Properties predicted by machine learning for known or invented materials

Formula & Symmetry & Method & Result \\
\hline
lead oxide PbO$_3$ & P2$_1$/m, #11 & ML-r2SCAN+rVV10 & energy of the next conduction band above the lowest one 0.96 eV \\
yttrium bismuth oxide YBiO$_3$ & C2/c, #15 & ML-HSE06 hybrid DFT & estimated minimum vertical band gap in the presence of SOC 4.14 eV \\
molybdenum gold platinum nitride Mo$_3$AuPtN & P2$_1$3, #198 & ML-r2SCAN meta-GGA & reflectivity (633 nm) 63.2 % \\
sodium tin oxide Na$_2$Sn$_2$O$_3$ & I2$_1$3, #199 & ML-r2SCAN+rVV10 & S-wave velocity V$_S$ 2.25 km/s \\